Formula; Symmetry; Case; Theory; Remark; Result
tellurium(101̄0)/AgScSe₂(101̄2) interface; -; -; ML-r2SCAN+rVV10 with HSE06 band edges; -; valence band step from AgScSe₂ to Te 0.2 eV
Li₃GaP₂; Cmce, no. 64; vacancy on the phosphorus sublattice (VP); ML-r2SCAN+rVV10 with HSE06 band edges; further charges may be stable; charge-state transition level (+1/0) referenced to the VBM 1.3 eV
Ag₃AlTe₄; I4̄2m, no. 121; (Al_Te + Te_Al) defect complex, charge: 0; ML-r2SCAN meta-GGA; -; site-exchange energy for two neighboring atoms 1.8 eV
Mn₂O₂(TeO₃); Aem2, no. 39; vacancy on the manganese sublattice (VMn), in the growth that favours it most; ML-r2SCAN+rVV10 with HSE06 band edges; further charges may be stable; defect formation energy with EF halfway between the VBM and CBM 1.5 eV
(110)-oriented Ca₂BeP₂ surface; I4̄2d, no. 122; -; ML-r2SCAN+rVV10; -; surface energy 1.0 J m-2
barium tetragermanate (BaGe₄O₉); P6̄c2, no. 188; potassium substitutional on barium (KBa); ML-DD-RSH-CAM; further charges may be stable; charge-state transition level (0/-1) referenced to the VBM 2.3 eV
K2InPuBr6; P21/c; -; ML-HSE06 hybrid DFT; -; predicted VBM–CBM gap 2.9 eV
amorphous Al63La20Si12Ta5 oxide; -; -; an ML model of a learned potential; -; mass per unit volume 4.0 g cm⁻³
amorphous tungsten-boron-carbon (50 at.% W, 42 at.% B and 8 at.% C); -; -; ML-r2SCAN meta-GGA; a learned potential made the glass; density (d) 14.5 g cm⁻³
(111)-oriented SrEu₆Ti₆SeO₂₄ surface; C2/m, no. 12; from the bulk band edges; ML-HSE06 hybrid DFT; -; E_vac − E_VBM 6.8 eV
CrIn31P32; Cmm2; P and In on each other's sites, charge: 0; ML-r2SCAN meta-GGA; -; site-exchange energy for two neighboring atoms 2.1 eV
Sc₄Ga₇Fe₁₈Pt; Cm, no. 8; -; ML-r2SCAN meta-GGA; -; rigidity modulus 58 GPa
ZrGa₂ on top of InGaAs₂(001); -; -; ML-r2SCAN with HSE06 band edges; this method failed a lab check; electron Schottky barrier -0.2 eV
LiAg₄PdF₁₂; Pc, no. 7; -; ML-HSEsol; -; predicted VBM–CBM gap 1.7 eV
amorphous Al40Sr23Si22Hf15 oxynitride with 22% N; -; -; ML-r2SCAN+rVV10; a learned potential made the glass; density (d) 4.4 g cm⁻³
(121)-oriented Nb₄Si surface; I4/m, no. 87; -; ML-RPBE; -; *CO adsorption energy ΔE from RPBE -2.3 eV